Estimates from a network trained on simulations for possibly hypothetical materials (not first-principles results)

Calculations on O-doped Pt at 650 K with ML-r2SCAN meta-GGA yield a segregation free energy at grain boundaries (ΔF_seg) of -0.5 eV.
With ML-GGA-PBEsol, we obtain for Ca3Ga2O6 [I4/mmm] a bulk modulus B_0 of 133 GPa.
Calculations on amorphous Ta55La33S6Ti6 oxide with ML-r2SCAN meta-GGA (remark: a learned potential made the glass) yield an estimated E_g (with band tails) of 3.7 eV.
Calculations on Sn in Ru at 550 K with ML-r2SCAN meta-GGA yield a segregation free energy at grain boundaries (ΔF_seg) of -0.7 eV.